BaRu on amorphous Al2O3 by ML-r2SCAN (remark: a learned potential made the glass; this method failed a lab check) => effective work function 3.27 eV
SiO2 with a Ni3Ta metal gate by ML-r2SCAN (remark: a learned potential made the glass; this method failed a lab check) => effective work function 4.27 eV
Al2O3 with a largely disordered TcSr metal gate, interfacial oxygen 4.5 nm⁻² by ML-r2SCAN (remark: a learned potential made the glass; this method failed a lab check) => effective work function 3.06 eV
SiO2 with a BeTi metal gate by ML-r2SCAN (remark: a learned potential made the glass; this method failed a lab check) => effective work function 3.74 eV
HfSiO4 with a crystalline Pt3Ni metal gate by ML-r2SCAN (remark: a learned potential made the glass; this method failed a lab check) => effective work function 5.51 eV
HfSiO4 with a BiPb metal gate by ML-r2SCAN (remark: a learned potential made the glass; this method failed a lab check) => effective work function 4.30 eV
Al2O3 with a crystalline Ta3Ni metal gate, interfacial oxygen 4.5 nm⁻² by ML-r2SCAN (remark: a learned potential made the glass; this method failed a lab check) => effective work function 4.09 eV
Al2O3 with a RuSc metal gate by ML-r2SCAN (remark: a learned potential made the glass; this method failed a lab check) => effective work function 3.57 eV
HfO2 with a crystalline Cu3ScN4 metal gate, interfacial oxygen 2 nm⁻² by ML-r2SCAN (remark: a learned potential made the glass; this method failed a lab check) => effective work function 4.36 eV
SiO2 with a MgLu metal gate by ML-r2SCAN (remark: a learned potential made the glass; this method failed a lab check) => effective work function 3.31 eV
Al2O3 with a largely disordered Zn3Nb metal gate, interfacial oxygen 2 nm⁻² by ML-r2SCAN (remark: a learned potential made the glass; this method failed a lab check) => effective work function 4.24 eV
largely disordered Os3Ca on amorphous ZrO2 by ML-r2SCAN (remark: a learned potential made the glass; this method failed a lab check) => effective work function 3.73 eV